Rough figures, taken from calculations and perturbed at random

[approximate r2SCAN] GaAs (F-43m), Zn atom at an interstitial site in charge state 0, zinc-blende: long-range migration barrier (in all three dimensions) = 1.5 eV
[approximate HSE06] C (Fd-3m), S interstitial in charge state 0, diamond-cubic: energy barrier for diffusion (excluding formation) (in all three dimensions) = 3.79 eV
[approximate HSE06] monoclinic ZrO2, N on O's site next to Sr on Zr's site: binding energy associated with N_O(+4) + Sr_Zr(-1) → N_O–Sr_Zr(+3) = 2.55 eV
[approximate HSE06] monoclinic HfO2 (P21/c), Zr on the Hf sublattice next to Ta substituting for Hf: complex binding energy for total charge 0 = 0.31 eV